| Crystal | Symmetry | System | Functional | Remark | Result |
|---|---|---|---|---|---|
| NaInI$_{4}$O$_{12}$ bilayer | - | - | ML-r2SCAN+rVV10 | this method failed a lab check | interlayer separation energy 0.756 J m-2 |
| NbTaB$_{4}$ | P6/mmm | (10-13) surface | ML-r2SCAN | - | work function Φ 4.27 eV |
| BaSc$_{2}$(TeO$_{3}$)$_{4}$ | P-1 | - | ML-r2SCANh | - | static k value 16.2 |
| melt-quenched amorphous Ga–As (83 at.% Ga and 17 at.% As) | - | - | ML-r2SCAN | a learned potential made the glass | static dielectric constant 19.3 |
| K$_{2}$ZrAs$_{2}$ | P-4m2 | - | ML-r2SCAN | - | ε$_{∞}$ 6.97 |
| Cs2Cu2Sb2Se5 | P-1 | - | ML-r2SCAN+rVV10 | - | electron effective mass m* 0.74 mₑ |
| TaCoSnRh$_{2}$Au | Cmcm | - | ML-r2SCAN | - | predicted E$_{g}$ 0.00 eV |
| BiNbO$_{4}$ | Pnna | Ni$_\text{i}$ | an ML model of the study of a defect (r2SCAN, against HSE06's band edges) | further charges may be stable | ΔE$_{f}$ of the defect at midgap under optimal growth conditions for its formation 0.06 eV |
| Pm-3m LiTl(100) on R3m RbIO3(11-20) | - | - | ML-r2SCAN+rVV10 with HSE06 band edges | this method failed a lab check | n-type Schottky barrier 0.73 eV |
| LaMg$_{3}$Bi$_{3}$ | R-3 | Zr$_\text{La}$ | ML-r2SCAN+rVV10 with HSE06 band edges | further charges may be stable | acceptor level (0/1-) above E$_{v}$ 0.89 eV |
| BaLuCuSe2S | Cmcm | - | ML-r2SCAN and r2SCAN+rVV10 | - | ε$_{∞}$ 6.69 |
| TiSn$_{7}$O$_{8}$(SO$_{4}$)$_{8}$ | P-1 | (011) surface | ML-r2SCAN | - | ionization potential (IP) 8.49 eV |
| Mg$_{3}$MoN$_{4}$ | C2/m | - | ML-r2SCAN | - | elastic shear modulus 74 GPa |
| Fe in Au at 450 K | - | - | ML-r2SCAN | - | free energy of grain boundary segregation -0.09 eV |
| amorphous Al57Mg27Na16 oxide | - | - | ML-r2SCAN+rVV10 | a learned potential made the glass | Young's modulus 112 GPa |
| NbZn3 on ZnO(000-1) | - | - | ML-r2SCAN | - | γ$_{int}$ 0.97 J m-2 |
| glassy Sb–P–Te (14 at.% Sb, 77 at.% P and 9 at.% Te) | - | - | ML-r2SCAN with HSE06's shift | a learned potential made the glass; this method failed a lab check | predicted optical band gap E$_{g}$ from the Tauc plot 0.84 eV |
| Li$_{3}$Y$_{2}$PuTe$_{6}$ | C2/m | - | ML-r2SCAN+rVV10 | - | effective hole mass 0.89 mₑ |
| SrSnB$_{12}$ | Fm-3m | - | ML-r2SCAN | - | direction-averaged coefficient of linear thermal expansion (CLTE) at 300 K 5.1 ppm/°C |
| BaYIn$_{2}$ | P4/mmm | (100) surface | ML-r2SCAN+rVV10 | - | work function Φ 3.36 eV |
| ZnAl2As2Te | Pmn21 | (310) surface | ML-r2SCAN+rVV10 | - | specific surface energy 0.70 J m-2 |
| Te(10-10)/CaGeN$_{2}$(110) heterostructure | - | - | ML-r2SCAN+rVV10 with HSE06 band edges | - | valence band lineup (film measured from the substrate) 1.23 eV |
| Ba$_{3}$VSe$_{5}$ | Pnma | - | ML-r2SCAN+rVV10 | - | elastic shear modulus 18.4 GPa |
| Ta$_{5}$B$_{6}$(111)/SrHBr(001) interface | - | - | ML-r2SCAN+rVV10 with HSE06 band edges | this method failed a lab check | n-type Schottky barrier 1.74 eV |